1. rhombohedral ordered Sr0.375Ca0.625Te (space group R-3m, No. 166): ML-r2SCAN+rVV10 and r2SCAN Frohlich coupling strength for holes 1.33
2. tetragonal V3Co4Al (space group P4/mmm, No. 123): ML-DFT-r2SCAN imaginary dielectric function ε_2 (interband only) at 2 eV 30.0
3. CsNa2AsS4 (space group I-42m): ML-r2SCAN+rVV10 shifted to the HSE06 gap n at 589 nm 2.03
4. (011)-oriented orthorhombic VPt2 surface (space group Immm, No. 71): ML-DFT-r2SCAN isotropic surface stress f (tensile positive) 2.34 N/m
5. rhombohedral ordered Sr0.25Ca0.75Ag2 (space group R3m, No. 160): ML-DFT-r2SCAN spectral reflectance R(λ) at 450 nm 63.2 %
6. Pb2SbS10 (space group P21212): ML-DD-r2SCANH with spin-orbit coupling DD-r²SCANH E_g(min. direct) − E_g(fundamental) 0.065 eV
7. Si(110) [Fd-3m]/RbPrSe2(10-14) [R-3m] junction, coincidence cell 3: ML-r2SCAN+rVV10 dipole potential step across the interface 1.73 eV
8. rhombohedral CrSn4TePd3 (space group R-3m, No. 166): ML-DFT-r2SCAN unscreened Drude plasma energy 4.14 eV
9. Co6O (space group P-31m): ML-DFT-r2SCAN E_ZPE 43.7 meV per atom
10. Ba5Ca3V4Cr6P8O52 (space group R3): ML-r2SCAN+U Weiss temperature θ_W 32 K
11. tetragonal Sr2PdIn2Sn4 (space group I4/mmm, No. 139): ML-DFT-r2SCAN elastic modulus c66 17.1 GPa
12. CoHfSn2 (space group P4/mnc): ML-DFT-r2SCAN imaginary dielectric function ε_2 (interband only) at 1.25 eV 28.0